According to ML-r2SCAN meta-GGA, Sr₄V₅CuIr₂ [C2/m] has a resistivity–mean free path product (ρλ) of 35.3 ×10⁻¹⁶ Ω m².